Surrogate-model predictions

Cd(0001)/Ta-ended CuAl2-structured Ta<sub>2</sub>B(001) interface
functional: ML-predicted r²SCAN+rVV10
remark: this method has passed no lab check, and failed one on pairs that react
work of separation: 2.6 J/m²